Crystal & Space group & Case & Theory & Remark & Result \\
\hline
TiMn6O8 & Fm-3m, cubic & O_i, in the growth that favours it most & ML-r2SCAN with HSE06 band edges & further charges may be stable & formation energy with Fermi level in mid gap 2.04 eV \\
Ag2BaSiSe4 & P3_121, trigonal & Ca_i & an ML model of the study of a defect (r2SCAN+rVV10, against HSE06's band edges) & further charges may be stable & defect's formation energy in mid-gap, under the growth that favours it 2.88 eV \\
LiCdBSe3 & Cc & Se on B's site, in the growth that favours it most & ML-r2SCAN+rVV10 with HSE06 band edges & further charges may be stable & formation energy with Fermi level in mid gap 1.53 eV \\
Ge & Fd-3m, cubic & B_Ge & an ML model of the study of a defect (r2SCAN, against HSE06's band edges) & further charges may be stable & defect's formation energy in mid-gap, under the growth that favours it 0.88 eV \\
GaAs & P6_3mc, hexagonal & Zn_i & an ML model of the study of a defect (r2SCAN+rVV10, against HSE06's band edges) & further charges may be stable & defect's formation energy in mid-gap, under the growth that favours it 2.32 eV \\
Al1 Dy3 O6 & R-3, No. 148 & Ge substitutional on Dy, at the chemical potential limit most favorable to the defect & ML-r2SCAN with HSE06 band edges & further charges may be stable & formation energy with Fermi level in mid gap 1.70 eV \\
La6SeO12 & R-3, rhombohedral & Y_La & an ML model of the study of a defect (r2SCAN, against HSE06's band edges) & further charges may be stable & defect's formation energy in mid-gap, under the growth that favours it 0.24 eV \\
ordered MgTe0.5Se0.5 & Cm, monoclinic & F_Se, in the growth that favours it most & ML-r2SCAN+rVV10 with HSE06 band edges & further charges may be stable & formation energy with Fermi level in mid gap 1.17 eV \\
MoErO4Cl & C2/m, monoclinic & V_O, in the growth that favours it most & ML-r2SCAN with HSE06 band edges & further charges may be stable & formation energy with Fermi level in mid gap 1.25 eV \\
AlSbTe3 & P-3m1, trigonal & V_Al, in the growth that favours it most & ML-r2SCAN+rVV10 with HSE06 band edges & further charges may be stable & formation energy with Fermi level in mid gap -0.02 eV \\
SnBeCu2S4 & I-42m, tetragonal & Mg_Sn, in the growth that favours it most & ML-r2SCAN with HSE06 band edges & further charges may be stable & formation energy with Fermi level in mid gap 1.47 eV \\
ZnCd2Se2S & Cm, monoclinic & S_Zn, in the growth that favours it most & ML-r2SCAN+rVV10 with HSE06 band edges & further charges may be stable & formation energy with Fermi level in mid gap 2.07 eV \\